Surrogate-model predictions

{"formula": "Al", "case": "Cu substituting Al and migrating via a Al vacancy, fcc", "xc": "estimated r2SCAN", "migration barrier [eV]": 0.75}
{"formula": "TiO2", "sg": "I41/amd", "case": "Br in interstitial configuration in charge state +3, anatase", "xc": "ML-predicted r2SCAN", "hopping barrier for long-range diffusion [eV]": 1.32}
{"formula": "LaAlO3", "sg": "R-3c", "case": "Se migration by the interstitial mechanism, rhombohedral, charge +1", "xc": "estimated HSE06", "long-range migration barrier [eV]": 1.53}
{"formula": "NiSi2", "case": "Sn_Si–V_Si complex, fluorite-type", "xc": "estimated r2SCAN", "migration barrier [eV]": 1.79}
{"formula": "monoclinic HfO2", "case": "N atom at an interstitial site in charge state -3", "xc": "surrogate r2SCAN", "hopping barrier for long-range diffusion [eV]": 2.35}
{"formula": "SiC", "sg": "F-43m", "case": "migration of interstitial Co, 3C, charge +1", "xc": "surrogate HSE06", "energy barrier for diffusion (excluding formation) [eV]": 2.58}
{"formula": "tetragonal SrTiO3", "case": "interstitial As atoms [-1]", "xc": "estimated r2SCAN", "long-range migration barrier [eV]": 1.13}
{"formula": "W", "sg": "Im-3m", "case": "F migration by the vacancy mechanism, bcc, on W's site, paired with a vacancy of W", "xc": "estimated r2SCAN", "migration barrier [eV]": 1.51}
{"formula": "zircon, ZrSiO4", "case": "+3 state of Br(O) diffusing via V(O)", "xc": "ML-HSE06", "kinetic barrier to long-range diffusion [eV]": 2.46}
{"formula": "BeO", "case": "0 state of mobile interstitial Au, wurtzite", "xc": "estimated r2SCAN", "hopping barrier for long-range diffusion [eV]": 0.92}
{"formula": "SnO2", "case": "Pd on interstitial sites, q = +3, rutile", "xc": "ML-predicted r2SCAN", "migration enthalpy [eV]": 0.95}
{"formula": "Al2O3", "case": "interstitial Ta atom in charge state +5, θ-phase", "xc": "estimated HSE06", "migration barrier [eV]": 2.32}